Properties predicted by machine learning for possibly hypothetical materials (not calculations).

We ran ML-r2SCAN on Sb dissolved in Ru at 650 K and found that its free energy of segregation to grain boundaries is -0.8 eV.

We ran ML-r²SCAN+U on orthorhombic KNiIrF$_{6}$ (space group Imma) and found that its hole mass is 6 m_e.

When the rhombohedral Zr$_{19}$Mn$_{3}$VGe$_{3}$Pt$_{6}$(01-15) surface (space group R-3m) is calculated with ML-r2SCAN, the work function is 3.6 eV.

We ran ML-r2SCAN on the (Si_Cu + Cu_Si) defect complex in tetragonal Sc$_{2}$CuSi$_{2}$ (space group P4$_{2}$/mcm) (charge: 0) and found that its energy to exchange two nearby atoms is 1.3 eV.

We ran ML-r2SCAN on the monoclinic LiScGe$_{2}$O$_{6}$(110) surface (space group C2/c) and found that its ionization potential is 7.7 eV.

We ran ML-HSE06 on C15H15NO4S (space group P-1) and found that its estimated band gap is 3.8 eV.

When the orthorhombic CdAl$_{2}$O$_{4}$(100) surface (space group Pnma) is calculated with ML-r2SCAN, the surface energy is 1.4 J/m².

We ran ML-r2SCAN on RuPd on top of amorphous SiO$_{2}$ (remark: a learned potential made the glass; this method failed a lab check) and found that its effective work function is 4.6 eV.

We ran ML-HSE06 with spin–orbit coupling on the interface of InAs$_{1-x}$P$_{x}$ (x = 0.375) with In$_{x}$Al$_{1-x}$As (x = 0.8125), strained to InP (001) (remark: this method failed a lab check) and found that its hole barrier from the first layer into the second is 0.0 eV.

When monoclinic Ca$_{2}$IrGa$_{2}$ (space group C2/m) is calculated with ML-r2SCAN, the energy of formation is -0.6 eV per atom.

We ran ML-r2SCAN on Y2AuRh2 (space group C2/c) and found that its plasma frequency is 3.0 eV.

We ran ML-r²SCAN+rVV10 on rhombohedral Al$_{5}$As$_{4}$P (space group R-3) and found that its energy of formation is -0.6 eV per atom.